These calculated values have been blurred a little, so none is exact

bulk hexagonal BN, S_N bound to a nearest-neighbour N vacancy with charge +2; approximate r2SCAN (remark: The guest and the vacancy have formal charges of one sign, so they may repel, and be kept together only by the definition; At the highest saddle the closed shell isn't the lowest electronic state); hopping barrier for long-range diffusion (in all three dimensions): 5.17 eV
C54 TiSi2, C in interstitial configuration; approximate r2SCAN; migration barrier (along [1 0 0]): 1.62 eV
zinc-blende GaP, Zr on interstitial sites carrying total charge +1, unpaired electrons: 3; approximate r2SCAN (remark: If the spin changes on the way, to 1 unpaired electrons, the barrier in r2SCAN could be as low as 1.49 eV; If the spin changes on the way, to 1 unpaired electrons, the barrier in HSE06 could be as low as 1.59 eV); activation energy for migration (in all three dimensions): 2.34 eV
LiTaO3, Ag(i) in the +1 charge state, rhombohedral; approximate r2SCAN; diffusion barrier (in all three dimensions): 1.96 eV
litharge-type SnO, O-site C with an adjacent O vacancy in charge state 0; approximate r2SCAN; migration barrier (within the (0 0 1) plane): 0.81 eV
In2O3 (space group Ia-3), Ti interstitial [+4], bixbyite; approximate r2SCAN (remark: In r2SCAN a form with the displaced host atom further from the guest, or the host further rearranged, lies up to 0.2 eV below the lowest compact form); energy barrier for diffusion (excluding formation) (in all three dimensions): 1.03 eV
wurtzite BeO, vacancy-mediated Li_Be (V_Be partner) [-3]; approximate r2SCAN (remark: The guest and the vacancy have formal charges of one sign, so they may repel, and be kept together only by the definition); migration energy (within the (0 0 1) plane): 2.06 eV
Ga2O3, He_i, q = 0, β-phase; approximate r2SCAN; activation energy for migration (along [0 1 0]): 0.46 eV
Y3Al5O12 (space group Ia-3d), mobile interstitial Co in the +3 charge state, garnet, unpaired electrons: 4; approximate HSE06; migration barrier (in all three dimensions): 1.01 eV
zinc-blende CdTe, La_int(+3); approximate HSE06 (remark: The lowest form's or the saddle's largest moves, in the smaller cell and then in HSE06, add up to over 0.8 Å, so HSE06's value is less sure); energy barrier for diffusion (excluding formation) (in all three dimensions): 1.29 eV
GeO2 (space group P42/mnm), Cl substituting O and migrating via a O vacancy in the +3 charge state, rutile; approximate r2SCAN (remark: The guest and the vacancy have formal charges of one sign, so they may repel, and be kept together only by the definition); migration barrier (in all three dimensions): 1.88 eV
zinc-blende InP, +4 state of the Ti interstitial; approximate r2SCAN; migration barrier (in all three dimensions): 2.3 eV
SiC, interstitially diffusing Mg carrying total charge +2, 3C; approximate r2SCAN; migration barrier (in all three dimensions): 2.33 eV
ZnTe (space group F-43m), migration of interstitial B, zinc-blende, charge -1; approximate HSE06; long-range migration barrier (in all three dimensions): 0.58 eV
ZrSiO4, Ar(i), q = 0, zircon-type; approximate HSE06 (remark: In r2SCAN a form with the displaced host atom further from the guest, or the host further rearranged, lies up to 0.2 eV below the lowest compact form); migration barrier (along [0 0 1]): 0.2 eV
orthorhombic Si2N2O, Ca interstitial with charge +2; approximate HSE06; kinetic barrier to long-range diffusion (along [0 0 1]): 1.18 eV
La2O3, B interstitial carrying total charge +3, hexagonal; approximate r2SCAN (remark: The lowest form's or the saddle's largest moves, in the smaller cell and then in HSE06, add up to over 0.8 Å, so HSE06's value is less sure); hopping barrier for long-range diffusion (within the (0 0 1) plane): 1.46 eV
diamond, +1 state of the F interstitial; approximate r2SCAN (remark: The program warned of excitonic_instability at the lowest form or on the highest hop, so an electronic state may not be the lowest; At the highest saddle the closed shell isn't the lowest electronic state; If the spin changes on the way, to 2 unpaired electrons, the barrier in HSE06 could be as low as 4.49 eV); energy barrier for diffusion (excluding formation) (in all three dimensions): 4.08 eV
TiC (space group Fm-3m), O interstitial, rock-salt; approximate r2SCAN; hopping barrier for long-range diffusion (in all three dimensions): 4.53 eV
AlAs (space group F-43m), P on the As site paired with a As vacancy in charge state +1, zinc-blende; approximate r2SCAN (remark: The lowest form's or the saddle's largest moves, in the smaller cell and then in HSE06, add up to over 0.8 Å, so HSE06's value is less sure); migration barrier (in all three dimensions): 2.71 eV
ZnS (space group F-43m), migration of interstitial Sn, zinc-blende, charge 0; approximate r2SCAN (remark: The lowest form's or the saddle's largest moves, in the smaller cell and then in HSE06, add up to over 0.8 Å, so HSE06's value is less sure); migration barrier (in all three dimensions): 0.82 eV
SrTiO3 (space group I4/mcm), Sn migration by the interstitial mechanism, tetragonal, charge +4; approximate r2SCAN; migration energy (in all three dimensions): 2.24 eV
CaF2 (space group Fm-3m), zinc migration by the vacancy mechanism, fluorite-type, on Ca's site, paired with a vacancy of Ca, charge -2; approximate r2SCAN; hopping barrier for long-range diffusion (in all three dimensions): 1.93 eV
Al2O3, +1 state of diffusing Br interstitials, corundum; approximate r2SCAN; energy barrier for diffusion (excluding formation) (in all three dimensions): 1.75 eV
YOF (space group R-3m), tin hopping via vacancies, rhombohedral, on Y's site, paired with a vacancy of Y, charge -2; approximate HSE06; activation energy for migration (within the (0 0 1) plane): 3.65 eV
fcc Rh, Re_Rh–V_Rh complex; approximate r2SCAN; migration energy (in all three dimensions): 2.37 eV
HfO2, vacancy-assisted W on Hf sites (with V_Hf) carrying total charge -2, monoclinic; approximate HSE06 (remark: The r2SCAN search in the smaller supercell gave a path whose top lies 0.2 eV above this path's highest saddle in that same cell); migration barrier (along [0 0 1]): 3.3 eV
TiO2 (space group P42/mnm), interstitial Cu diffusion, rutile, charge +1; approximate r2SCAN; migration barrier (along [0 0 1]): 0.35 eV
Si3N4 (space group P63/m), Na_i in charge state +1, β-phase; approximate HSE06; migration barrier (along [0 0 1]): 0.41 eV
Sc2O3 (space group Ia-3), mobile interstitial Zn [0], bixbyite; approximate HSE06; diffusion barrier (in all three dimensions): 0.91 eV
SiO2 (space group P3221), Zn on interstitial sites carrying total charge +2, α-quartz; approximate HSE06; long-range migration barrier (along [0 0 1]): 0.46 eV
zinc-blende BAs, Ta on interstitial sites [+1]; approximate r2SCAN; rate-limiting migration barrier (in all three dimensions): 3.06 eV